Rough figures, taken from calculations and perturbed at random

At the approximate HSE06 level, a complex of C in place of one B atom and Si in place of one B atom in bulk hexagonal BN shows a complex binding energy for total charge +1 of -0.04 eV.

At the approximate r2SCAN level, the Pd interstitial with charge 0 in GaN (wurtzite) shows a migration energy (within the (0 0 1) plane) of 0.77 eV.